{"formula": "Zr2LiSb", "sg": "#194", "case": "(10-10) facet", "xc": "ML-RPBE", "adsorption energy of H by RPBE [eV]": -0.94}
{"formula": "melt-quenched amorphous HfO2–B2O3–Al2O3 (70.1 mol% HfO2, 18.2 mol% B2O3, 11.7 mol% Al2O3)", "xc": "ML-r2SCAN with HSE06's shift", "remark": "a learned potential made the glass; this method failed a lab check", "estimated Tauc gap [eV]": 5.78}
{"formula": "LaCo2Cd3", "sg": "#191", "xc": "ML-PBEsol", "bulk modulus [GPa]": 88}
{"formula": "melt-quenched amorphous Al2O3–SiO2–TiO2 (28.2 mol% Al2O3, 47.4 mol% SiO2, 24.4 mol% TiO2)", "xc": "ML-r²SCAN", "remark": "a learned potential made the glass", "formation energy [eV/atom]": -3.03}
{"formula": "monolayer BiOCl on AuAl2(111)", "xc": "ML-r2SCAN+rVV10 with HSE06 band edges", "remark": "this method failed a lab check", "electron barrier [eV]": -0.37}
{"formula": "tetragonal V3B2(100) on top of YBZnO4(11-20) (R3m)", "xc": "ML-r2SCAN+rVV10", "remark": "this method failed a lab check", "work of separation [J/m²]": 2.54}
{"formula": "Sc3RhC4", "sg": "#71", "case": "(0 0 1) facet", "xc": "ML-r²SCAN", "work function [eV]": 1.99}
{"formula": "marcasite-type CuSe2(010) on top of orthorhombic BaTiO3(100)", "xc": "ML-r2SCAN+rVV10", "remark": "this method failed a lab check", "work of separation [J/m²]": 0.54}
{"formula": "SiGe5S12", "sg": "#3", "xc": "ML-r²SCAN", "formation energy [eV/atom]": -0.43}
{"formula": "I in Ru at 900 K", "xc": "ML-r²SCAN", "free energy of segregation to grain boundaries [eV]": -1.40}
{"formula": "Li2Lu2In2TeS6", "sg": "C2", "xc": "ML-r2SCAN and r2SCAN+rVV10", "electronic permittivity": 6.15}
{"formula": "RbSbSe2", "sg": "R-3m", "xc": "ML-r2SCAN+rVV10", "bulk modulus [GPa]": 39.1}
{"formula": "ErTiZn2Cd2Pt9", "sg": "P63mc", "case": "(11-22) surface", "xc": "ML-r2SCAN+rVV10", "work function [eV]": 4.61}
{"formula": "potassium tetratitanate", "sg": "#15", "case": "(0 1 0) facet", "xc": "ML-r²SCAN", "ionization potential [eV]": 5.62}
{"formula": "Ba5N2Se2", "sg": "#12", "xc": "ML-r2SCAN+rVV10", "remark": "without LO-TO splitting", "highest zone-center phonon [cm-1]": 387}
{"formula": "aluminium nitride", "sg": "#186", "case": "Al and N on each other's sites, charge: 0", "xc": "ML-r²SCAN", "energy to exchange two nearby atoms [eV]": 14.87}
{"formula": "melt-quenched amorphous SiO2–Al2O3–La2O3 (62.1 mol% SiO2, 31 mol% Al2O3, 6.9 mol% La2O3)", "xc": "ML-r²SCAN", "remark": "a learned potential made the glass", "formation energy [eV/atom]": -3.09}
{"formula": "P63/mmc MgMoN2(10-12) on R-3m B6As(10-11)", "xc": "ML-r2SCAN+rVV10", "remark": "this method failed a lab check", "work of separation [J/m²]": 2.71}
{"formula": "Ga8SbAs7", "sg": "#216", "case": "B_i center", "xc": "an ML model of the study of a defect (r2SCAN+rVV10, against HSE06's band edges)", "remark": "further charges may be stable", "defect's formation energy in mid-gap, under the growth that favours it [eV]": 4.21}
{"formula": "Mg2RhPt2", "sg": "I4/mmm", "xc": "ML-r²SCAN", "formation energy [eV/atom]": -0.61}
{"formula": "orthorhombic Nb2C(201)/hexagonal BaAgSb(0001) interface", "xc": "ML-r2SCAN+rVV10 with HSE06 band edges", "remark": "this method failed a lab check", "electron barrier [eV]": 0.58}
{"formula": "amorphous Ca62Ge32Se6 oxide", "xc": "ML-r²SCAN", "remark": "a learned potential made the glass", "static dielectric constant": 11.5}
{"formula": "Ba7HfN6", "sg": "Pbcn", "xc": "ML-r2SCAN+rVV10", "electron effective mass [m_e]": 0.66}
{"formula": "melt-quenched amorphous Se51Sb30Si15Al4", "xc": "ML-r2SCAN+rVV10", "remark": "a learned potential made the glass", "formation energy [eV/atom]": -0.28}